Machine-learning estimates, not calculations

| compound | symmetry | case | functional | migration barrier [eV] |
|---|---|---|---|---|
| ZnS | F-43m, cubic | migration of the Pt interstitial, zinc-blende, q = +2 | surrogate HSE06 hybrid DFT | 0.98 |